compound & space group & theory & ρλ [×10⁻¹⁶ Ω m²] \\
\hline
Mn2Pd7Au3 & Fmmm, no. 69 & ML-DFT-r2SCAN & 13.9 \\
CuAu3 & C2/m, no. 12 & ML-DFT-r2SCAN & 9.4 \\
ordered ScTe0.25S0.75 & Cmmm, no. 65 & ML-DFT-r2SCAN & 24.1 \\
LiAg4Se3 & P4/mmm, no. 123 & ML-DFT-r2SCAN & 25.6 \\
KCo4O8 & I4/m & ML-DFT-r2SCAN & 121 \\
Ni4Rh5 & Immm, no. 71 & ML-DFT-r2SCAN & 7.5 \\
Cr3OMo3 & Cmcm & ML-DFT-r2SCAN & 21.8 \\
Nb2Cr3Si3 & Amm2, no. 38 & ML-DFT-r2SCAN & 27.4 \\
YCu2Ag5 & Immm, no. 71 & ML-DFT-r2SCAN & 13.2 \\
YNiGe3 & I-4m2, no. 119 & ML-DFT-r2SCAN & 20.6 \\
V12MoAu3 & Pmmm, no. 47 & ML-DFT-r2SCAN & 21.6 \\
Sc2RuAl3 & R-3m, no. 166 & ML-DFT-r2SCAN & 12.2 \\
Ba5Si2 & Ibam, no. 72 & ML-DFT-r2SCAN & 125 \\
LaZnGe & P4/mmm & ML-DFT-r2SCAN & 23.3 \\
Mg2CuAl7 & P-4m2, no. 115 & ML-DFT-r2SCAN & 13.0 \\
Y2Zn3Ir & Im-3, no. 204 & ML-DFT-r2SCAN & 18.5 \\
MgNiInSn & F-43m & ML-DFT-r2SCAN & 11.4 \\
Zr6Mn2Ge & Immm, no. 71 & ML-DFT-r2SCAN & 32.6 \\
BaAu2Sc2 & I4/mmm, no. 139 & ML-DFT-r2SCAN & 19.1 \\
Ba3Mn2As4 & C2/m, no. 12 & ML-DFT-r2SCAN & 87 \\
La2SrN & Cmcm, no. 63 & ML-DFT-r2SCAN & 34.0 \\
TiCr4GaC2S3 & I222 & ML-DFT-r2SCAN & 82 \\
La2Bi & I4/mmm, no. 139 & ML-r2SCAN+rVV10 & 23.5 \\
SrAg3Sb2 & C2/m & ML-r2SCAN+rVV10 & 44.8 \\